Machine-learning estimates, not calculations

La2O2Se(0001) (P-3m1) on a KErS2(0001) (R-3m) substrate | estimated r2SCAN+rVV10 | work of separation 0.27 J/m²
R32 Ni3Se2(10-11) on Fd-3m ScNi2(100) | estimated r2SCAN+rVV10 | work of separation 2.79 J/m²
Ir2P(110) (Fm-3m) on a HfW2(110) (Fd-3m) substrate | estimated r2SCAN+rVV10 | work of separation 5.7 J/m²
LaNi2(100) (Fd-3m) on a FeNi(001) (P4/mmm) substrate | estimated r2SCAN+rVV10 | work of separation 3.61 J/m²
Ru2Si(010) (Pnma) on a TiIr3(110) (Pm-3m) substrate | estimated r2SCAN+rVV10 | work of separation 5.21 J/m²
Pb(001) on HfSi2(101) (C49 structure) | estimated r2SCAN+rVV10 (remark: this method has passed no lab check, and failed one on pairs that react) | work of separation 1.22 J/m²
P6/mmm Li3N(11-20) on P-3m1 Mg3Nb6O11(10-10) | estimated r2SCAN+rVV10 | work of separation 2.74 J/m²
ZrIr3(111) (Pm-3m) on a Co2FeAl(100) (Fm-3m) substrate | estimated r2SCAN+rVV10 | work of separation 4.48 J/m²
Pt2Ge3(100) (Pnma) on a PtCoO2(11-20) (R-3m) substrate | estimated r2SCAN+rVV10 | work of separation 2.58 J/m²
Cmcm YSi(010) on Pnma Mg2SiO4(010) | estimated r2SCAN+rVV10 (remark: this method failed a lab check: work of separation) | work of separation 1.61 J/m²
Co2AlSi2(0001) (P-3m1) on a Pt(100) (Fm-3m) substrate | estimated r2SCAN+rVV10 | work of separation 4.64 J/m²
Cr5B3(101) (I4/mcm) on a MgAu(110) (Pm-3m) substrate | estimated r2SCAN+rVV10 | work of separation 2.81 J/m²
Al(111) (Fm-3m) on a HfGe2(001) (Cmcm) substrate | estimated r2SCAN+rVV10 | work of separation 1.91 J/m²
VIr3(111) (Pm-3m) on a HfIr3(100) (Pm-3m) substrate | estimated r2SCAN+rVV10 | work of separation 5.5 J/m²
RbN3(100) (I4/mcm) on a BiI3(0001) (R-3) substrate | estimated r2SCAN+rVV10 | work of separation 0.22 J/m²
C(0001) (P63/mmc) on a Ta(100) (Im-3m) substrate | estimated r2SCAN+rVV10 | work of separation 1.5 J/m²
Ga(111) (Cmce) on a W(110) (Im-3m) substrate | estimated r2SCAN+rVV10 | work of separation 3.57 J/m²
NiB(010) (Cmcm) on a ZrO2(110) (Pca21) substrate | estimated r2SCAN+rVV10 (remark: this method failed a lab check: work of separation) | work of separation 1.17 J/m²
Tb(0001) (P63/mmc) on a SrTl(100) (Pm-3m) substrate | estimated r2SCAN+rVV10 | work of separation 2.31 J/m²
BaBr2(001) (Pnma) on a NaBiO3(0001) (R-3) substrate | estimated r2SCAN+rVV10 | work of separation 0.47 J/m²
RuP2(001) (Pnnm) on a 4H SiC(10-10) substrate | estimated r2SCAN+rVV10 | work of separation 3.36 J/m²
P63/mmc Zr2N2S(0001) on Pna21 ZnGeN2(100) | estimated r2SCAN+rVV10 | work of separation 1.58 J/m²
Cmc21 SrBi2Ta2O9(100) on Pnma BaCO3(101) | estimated r2SCAN+rVV10 | work of separation 0.87 J/m²
RhSi(100) (P213) on a PbTe(110) (Fm-3m) substrate | estimated r2SCAN+rVV10 (remark: this method failed a lab check: work of separation) | work of separation 1.09 J/m²
TaO2(110) (P42/mnm) on a TeO3(01-12) (R-3c) substrate | estimated r2SCAN+rVV10 (remark: this method failed a lab check: work of separation) | work of separation 4.16 J/m²
C(0001) (P63/mmc) on a Ni3P(110) (I-4) substrate | estimated r2SCAN+rVV10 | work of separation 0.41 J/m²
Hf2Si(001) (I4/mcm) on a LiTl(100) (Pm-3m) substrate | estimated r2SCAN+rVV10 | work of separation 2.55 J/m²
Bi2O2S(021) (Pnnm) on a BiOI(001) (P4/nmm) substrate | estimated r2SCAN+rVV10 | work of separation 0.21 J/m²
Y(0001) on Hf-ended SrHfO3(010) (orthorhombic perovskite structure) | estimated r2SCAN+rVV10 (remark: this method failed a lab check: a work of adhesion's change between two substrates) | work of separation 1.96 J/m²
Ti5Te4(100) (I4/m) on a CoSi2(111) (Fm-3m) substrate | estimated r2SCAN+rVV10 | work of separation 0.87 J/m²
ThRh3(111) (Pm-3m) on a LaS(100) (Fm-3m) substrate | estimated r2SCAN+rVV10 | work of separation 2.18 J/m²
Sr(111) on top of ReO3(110) (rhenium trioxide structure) | estimated r2SCAN+rVV10 (remark: this method has passed no lab check, and failed one on pairs that react) | work of separation 2.59 J/m²